Q: What does ML-r²SCAN+rVV10 give for the (011) surface of LaYGa3B3Se12 (P-1)?
A: The ionization energy is 5.81 eV.